ML-r²SCAN gives the (110) surface of MnCu2Sb2As8 (space group I-42d) a workfunction of 4.79 eV.
ML-r²SCAN+U and HSE06 gives NpFe3Sb2O12 (space group No. 119) an ion-clamped dielectric constant of 4.79.